Values estimated by a neural network for possibly hypothetical materials (not first-principles results).

With ML-PBEsol, we obtain for the (110) surface of RhInMg2 (Fm-3m, cubic) a work function of 4.04 eV. With ML-r2SCAN, we obtain for ReY4NS2 (P2/m, monoclinic) an energy of formation of -1.55 eV/atom. With ML-r2SCAN, we obtain for the (001) surface of Os13Ni3 (Amm2, orthorhombic) an adsorption energy of O by r2SCAN of -0.39 eV. Calculations on Ba2C (P4/mmm) with ML-r2SCAN yield an estimated band gap of 0.00 eV. Calculations on Ga2Ba3O5F2 (I4/mmm, tetragonal) with ML-r2SCAN yield a hole mass of 1.35 m_e. Calculations on Ag3O (P6_322, hexagonal) with ML-r2SCAN yield a bulk modulus of 111 GPa. Calculations on In0.4375Ga0.5625As/AlP0.5Sb0.5 on InP(001) with ML-HSE06+SOC (remark: this method failed a lab check) yield a hole barrier from the first layer into the second of 0.14 eV. Calculations on TiInFe2P2PtO13 (P-1, triclinic) with ML-r2SCAN+U yield an estimated band gap of 1.24 eV. With ML-r2SCAN, we obtain for GaAuSr (Pnma, orthorhombic) a phonon-limited resistivity at 300 K of 43.4 μΩ cm. Calculations on AuIn2 (111)/1L WSe2 with ML-r2SCAN+rVV10 with HSE06 band edges (remark: this method failed a lab check) yield an electron barrier of 0.74 eV. With ML-r2SCAN+rVV10 with HSE06 band edges, we obtain for W (110) (Im-3m) on top of V2O5 (001) (P2_1/m) (remark: this method failed a lab check) an electron barrier of 0.24 eV. Calculations on Ba2HfS4 (001) (I4/mmm) grown on Ag2O3 (010) (Fdd2) with ML-r2SCAN+rVV10 with HSE06 band edges yield a valence offset (film less substrate) of 0.49 eV. With ML-r2SCAN+rVV10 with HSE06 band edges, we obtain for the LiTaO3 (11−20) (lithium niobate type)–Mg (0001) interface an electron barrier of 0.61 eV. Calculations on Ir(001) on SiC(110) (zinc blende structure) with ML-r2SCAN+rVV10 (remark: this method failed a lab check) yield a work of separation of 4.56 J/m². Calculations on GaSm2Te (Cmcm, orthorhombic) with ML-HSE06 (remark: 4f levels left out) yield an estimated band gap of 0.00 eV. Calculations on Cd5Li2O5 (P3m1, trigonal) with ML-r2SCAN yield a bulk modulus of 90 GPa. Calculations on Ti3ZnO7 (R3, rhombohedral) with ML-r2SCANh (remark: without LO-TO splitting) yield a top optical phonon of 826 cm-1. Calculations on the VB (101) (CrB type)–Ni (001) interface with ML-r2SCAN+rVV10 (remark: this method failed a lab check) yield a work of separation of 4.80 J/m². Calculations on a film of Pd2Ga on GaP (001) with ML-r2SCAN yield an interface energy of 0.99 J/m². Calculations on La18.7Nb11.7Y6.2O56.3N7 glass with ML-r2SCAN with HSE06's shift (remark: a learned potential made the glass; this method failed a lab check) yield an estimated Tauc gap of 3.96 eV. With ML-PBEsol, we obtain for TiSc14Sb8S10 (P4mm, tetragonal) a shear modulus of 46.6 GPa. With ML-r2SCAN+rVV10, we obtain for Si17.6Mg12.8Nb6.2O63.4 glass (remark: a learned potential made the glass) a formation energy of -2.94 eV/atom. With ML-r2SCAN+rVV10, we obtain for Bi4Nb5 (Cmce, orthorhombic) an estimated band gap of 0.00 eV. With ML-r2SCAN, we obtain for Cr2TlRb3O8 (P-3m1, trigonal) an energy of formation of -1.98 eV/atom. Calculations on the HgxMg1−xTe (x = 0.5)/Hg0.5Cd0.5Se0.0625Te0.9375 heterojunction grown on CdTe(001) with ML-HSE06+SOC (remark: this method failed a lab check) yield an electron barrier from the first layer into the second of -0.50 eV. Calculations on Ir3Mo2Ga (P4/mmm, tetragonal) with ML-r2SCAN yield a shear modulus of 155 GPa. Calculations on the (110) surface of Mn6Y2P (Fm-3m, cubic) with ML-r2SCAN yield a surface energy of 1.39 J/m2. Calculations on largely disordered Mn on amorphous ZrO2 with 2 O/nm² between them with ML-r2SCAN (remark: a learned potential made the glass) yield a unrelaxed work of separation of 3.13 J/m². Calculations on Li substituting for Sr (Li_{Sr}) in CrSrF5 (C2/c, monoclinic) with ML-r2SCAN with HSE06 band edges (remark: further charges may be stable) yield a transition level above valence band (0/-1) of 2.05 eV. With an ML model of a learned potential, we obtain for amorphous Si56Ta44 oxynitride with 18% N a density of 4.60 g/cm³. Calculations on a bilayer of CrMnBrO6 with ML-r2SCAN+rVV10 (remark: this method failed a lab check) yield a work of separation of 0.315 J/m². Calculations on AlYIr2 (Fm-3m, cubic) with ML-r2SCAN yield a shear modulus of 66 GPa.